Rough figures, taken from calculations and perturbed at random

Q: What does approximate HSE06 give for zirconium substituting for hafnium next to a Zr_Hf substitution in polar orthorhombic HfO2?
A: The binding energy (attraction positive) for Zr_Hf(-1) + Zr_Hf(0) → Zr_Hf–Zr_Hf(-1) is -0.26 eV.